Values estimated by a neural network (not calculations).

CuPd9Co2 (space group P4/mmm, no. 123) | ML-DFT-r2SCAN | Im ε_inter at ħω = 5 eV: 5.19
Sn4Cu3NiCa2 (space group P-4m2, no. 115) | ML-DFT-r2SCAN | Im ε_inter at ħω = 5 eV: 6.49
Fe3Mg2Y (space group Cmcm, no. 63) | ML-DFT-r2SCAN | Im ε_inter at ħω = 5 eV: 5.29
Mg3Ca2Ba (space group P4/mmm, no. 123) | ML-DFT-r2SCAN | Im ε_inter at ħω = 5 eV: 2.13
TiK3Sb5 (space group P63/mcm, no. 193) | ML-r2SCAN+rVV10 | Im ε_inter at ħω = 5 eV: 6.39
Y3Cu2Al4 (space group C2/m) | ML-DFT-r2SCAN | Im ε_inter at ħω = 5 eV: 8.8
TaS5 (space group P21/m) | ML-DFT-r2SCAN | Im ε_inter at ħω = 5 eV: 6.60
Al3Au4MgBa2 (space group P-4m2, no. 115) | ML-DFT-r2SCAN | Im ε_inter at ħω = 5 eV: 5.64
Zr3HfTi3 (space group P63/m, no. 176) | ML-DFT-r2SCAN | Im ε_inter at ħω = 5 eV: 7.40
Mg2Sc (space group I4/mmm, no. 139) | ML-DFT-r2SCAN | Im ε_inter at ħω = 5 eV: 4.72
In8AuLa2 (space group P4/mmm, no. 123) | ML-DFT-r2SCAN | Im ε_inter at ħω = 5 eV: 5.92
Al2Ag4Sr3 (space group C2/m, no. 12) | ML-DFT-r2SCAN | Im ε_inter at ħω = 5 eV: 3.57